ML estimates for materials that may not exist (not simulated directly):

Calculations on Sc$_3$Sb$_2$Te (space group Immm) with ML-r2SCAN+rVV10 yield a maximum plasma energy ħω_p of 3.93 eV.
With ML-r²SCAN, we obtain for ZrTiV$_8$Re$_6$W$_8$ (space group P3m1) a maximum plasma energy ħω_p of 4.80 eV.
With ML-r²SCAN, we obtain for Sc$_2$TaN (space group Cmcm) a maximum plasma energy ħω_p of 3.85 eV.
With ML-r²SCAN, we obtain for Y$_2$MgRh$_4$P$_3$ (space group P$\bar{4}$m2) a maximum plasma energy ħω_p of 3.42 eV.
Calculations on BaNiRhCu (space group R3m) with ML-r²SCAN yield a maximum plasma energy ħω_p of 3.51 eV.
With ML-r²SCAN, we obtain for La$_3$SiGe$_2$As$_9$Rh$_{18}$ (space group P4mm) a maximum plasma energy ħω_p of 3.20 eV.
With ML-r²SCAN, we obtain for MnTa$_6$C$_3$Se$_6$ (space group C2/m) a maximum plasma energy ħω_p of 3.97 eV.
With ML-r²SCAN, we obtain for SrPdCuIn (space group R3m) a maximum plasma energy ħω_p of 6.86 eV.